Formula  Symmetry  Functional  Result
Al3Rh5Ru15Si6Y8  P4/mmm  ML-r²SCAN  plasma frequency 3.17 eV
NiC6N2H4Br2  Pmc21  ML-r²SCAN  static dielectric constant 4.47
GeNaO5Sb  C2/c  ML-r²SCAN+rVV10  mean lattice thermal conductivity with one isotope of each element at 300 K by the Boltzmann equation in r2SCAN 3.7 W/(m K)
Mg3HgS4  P-6  ML-r²SCAN  mean lattice thermal conductivity with one isotope of each element at 300 K by the Boltzmann equation in r2SCAN 4.3 W/(m K)